Surrogate-model predictions

At the ML-estimated r2SCAN+rVV10 level, the P4_12_12 TeO2 (101)/Pna2_1 BeSiN2 (010) interface shows an ideal work of separation (W_sep) of 2.1 J/m^2. At the ML-estimated r2SCAN+rVV10 level, Pm-3m LaSn3(110) on Pm-3m PrHg(111) shows an ideal work of separation (W_sep) of 2.1 J/m^2. According to ML-estimated r2SCAN+rVV10, the Fm-3m ThN (100)/C2/m NbAs2 (10-1) interface has an ideal work of separation (W_sep) of 2 J/m^2. According to ML-estimated r2SCAN+rVV10, the R3m Ga3PO7 (11-20)/Fm-3m Li3Sb (100) interface has an ideal work of separation (W_sep) of 3.2 J/m^2. According to ML-estimated r2SCAN+rVV10, the Fm-3m SrS (100)/Pca2_1 PtGeSe (100) interface has an ideal work of separation (W_sep) of 0.8 J/m^2. At the ML-estimated r2SCAN+rVV10 level, W(110) on NaTaO3(010) (orthorhombic perovskite structure) (remark: this method failed a lab check: a work of adhesion's change between two substrates) shows a separation work of 0.9 J/m^2. According to ML-estimated r2SCAN+rVV10, the I4/mmm In (101)/P4/nmm SmSF (001) interface (remark: this method failed a lab check: work of separation) has an ideal work of separation (W_sep) of 0.6 J/m^2. According to ML-estimated r2SCAN+rVV10, the P-62m Pd2Ge (11-21)/Im-3m Mo (110) interface has an ideal work of separation (W_sep) of 3.8 J/m^2. According to ML-estimated r2SCAN+rVV10, the P6_3/mmc BN (0001)/R-3 MgPSe3 (0001) interface has an ideal work of separation (W_sep) of 0.3 J/m^2. At the ML-estimated r2SCAN+rVV10 level, the Im-3m W (110)/R-3m RbTmO2 (10-14) interface (remark: this method failed a lab check: work of separation) shows an ideal work of separation (W_sep) of 1.3 J/m^2. According to ML-estimated r2SCAN+rVV10, the Fd-3m PrPt2 (111)/P6_3/mmc Ta2GaC (0001) interface has an ideal work of separation (W_sep) of 3.9 J/m^2. At the ML-estimated r2SCAN+rVV10 level, F-43m CdTe(111)B on Fm-3m K2S(111) shows an ideal work of separation (W_sep) of 0.7 J/m^2.